ML-DFT-r2SCAN gives tetragonal Ga4Au3PdSr2 (P-4m2, no. 115) an atomisation energy per atom of 3.61 eV/atom.
ML-r2SCAN + SOC predicts that GaZrF5 (P21/c) has a valence-band spin-splitting strength αv of 0.0000 eV Å.
ML-DFT-r2SCAN gives triclinic Rh3Ni2GaSr16 (P-1, no. 2) an atomisation energy per atom of 2.69 eV/atom.
ML-HSE06 + SOC predicts that MgS0.8125Se0.0625Te0.125/GaAs0.4375Sb0.5625 on In0.75Al0.25As(110) has an estimated band gap of the second layer of 0.518 eV.
ML-DFT-r2SCAN predicts that cubic CuIr2Sc (Fm-3m, no. 225) has a universal anisotropic index of 2.16.
ML-DFT-r2SCAN gives tetragonal CuAgCaCl4 (P4/mmm, no. 123) an atomisation energy per atom of 3.48 eV/atom.
ML-DFT-r2SCAN predicts that LuMn4Ga8 (I4/mmm) has a lowest principal unscreened plasma frequency of 2.98 eV.
ML-DFT-r2SCAN gives triclinic C4Os2O11 (P-1, no. 2) (300 K) a κL,c of 4.6 W/(m·K).
ML-DFT-r2SCAN gives YMg2Al10 (Fmmm) an imaginary part of the interband dielectric function at 0.75 eV of 122.
ML-r2SCAN+rVV10 gives Ca (111) on γ-LiAlO2-structured LiAlO2 (100) an interface distance d_int of 2.40 Å.
ML-DFT-r2SCAN predicts that tetragonal NbOAl2 (I4/mmm, no. 139) has a small-sphere absorption in water over the 400–700 nm range of 11.3 μm²/μm³.
ML-DFT-r2SCAN gives orthorhombic CuRh6V2 (Fmmm, no. 69) a cohesive energy with SOC of 5.24 eV/atom.
ML-DFT-r2SCAN predicts that rhombohedral Rh3PdSi2 (R-3m, no. 166) has an average interband dielectric loss factor ε″ over the 800–2500 nm band of 28.0.
ML-DFT-r2SCAN predicts that tetragonal Cu3RhFe2 (P4/mmm, no. 123) has a spin polarization at the Fermi level of -44 %.
ML-DFT-r2SCAN predicts that triclinic Zr15Hf5O37S (P1, no. 1) has a cV(298 K) of 0.381 kJ/(kg K).
ML-r2SCAN+U predicts that cubic MnCs2H6 (P-43m, no. 215) has a zero-point energy (ZPE) of 130 meV atom⁻¹.
ML-DFT-r2SCAN gives HfPdCu (P4/nmm) a V/N of 15.9 Å^3/atom.
ML-r2SCAN+rVV10 shifted to the HSE06 gap gives monoclinic C9H6BeN6O2 (C2/m, no. 12) a static electronic birefringence of 0.48.
ML-r2SCAN shifted to the HSE06 gap predicts that tetragonal MgTl5F8 (I-4, no. 82) has a theoretical maximum power conversion efficiency of a 0.5 μm thick solar cell from direct absorption of 5.3 %.
ML-DFT-r2SCAN predicts that a (0001)-oriented trigonal Ba2H3Br surface (P-3m1, no. 164) has an isotropic surface stress f (tensile positive) of 0.00 N/m.
ML-r2SCAN+rVV10 predicts that rhombohedral Ba4La8Ge4Bi3As3 (R-3, no. 148) has an imaginary part of the interband dielectric function at 1.5 eV of 10.7.
ML-DFT-r2SCAN gives monoclinic Bi2PaTi8 (C2/m, no. 12) a Poisson ratio (ν) of 0.294.
ML-DFT-r2SCAN gives rhombohedral Al4In2Sr3 (R3m, no. 160) a DOS(EF) of 0.318 per eV per atom.
ML-r2SCAN+rVV10 shifted to the HSE06 gap predicts that triclinic C9H19O5As (P-1, no. 2) has a n∞ of 1.594.